Values estimated by a neural network for possibly hypothetical materials (not simulated directly):

monolayer α-In2Se3 (tetrahedral In down) on NbC(100) was studied in ML-r2SCAN+rVV10, where its work of adhesion W_adh for rigid separation equals 0.48 J m-2.
monolayer ZrNCl on Ta(110) was studied in ML-r2SCAN+rVV10, where its work of adhesion W_adh for rigid separation equals 0.57 J m-2.
Within ML-r2SCAN+rVV10, the tantalum(111)/1L antimonene contact is found to have a work of adhesion W_adh for rigid separation of 5.26 J m-2.
the gold(110)/1L zirconium disulfide contact was studied in ML-r2SCAN+rVV10, where its work of adhesion W_adh for rigid separation equals 0.82 J m-2.
Within ML-r2SCAN+rVV10, the magnesium(0001)/1L α-In2Se3 (tetrahedral indium down) contact is found to have a work of adhesion W_adh for rigid separation of 1.00 J m-2.
Within ML-r2SCAN+rVV10, monolayer Bi2Se3 on VS2 is found to have a work of adhesion W_adh for rigid separation of 0.27 J m-2.
the zirconium ditelluride/1L tin disulfide contact was studied in ML-r2SCAN+rVV10, where its work of adhesion W_adh for rigid separation equals 0.22 J m-2.
the AuIn2(111)/1L tin selenide contact was studied in ML-r2SCAN+rVV10, where its work of adhesion W_adh for rigid separation equals 0.64 J m-2.
Within ML-r2SCAN+rVV10, monolayer ZrSe2 on Td-WTe2 is found to have a work of adhesion W_adh for rigid separation of 0.27 J m-2.
the rhodium(111)/1L tin selenide contact was studied in ML-r2SCAN+rVV10, where its work of adhesion W_adh for rigid separation equals 2.00 J m-2.
Within ML-r2SCAN+rVV10, the tantalum carbide (100)/1L bismuth selenide contact is found to have a work of adhesion W_adh for rigid separation of 0.73 J m-2.
Within ML-r2SCAN+rVV10, monolayer HfS2 on Ru(10-10) is found to have a work of adhesion W_adh for rigid separation of 2.10 J m-2.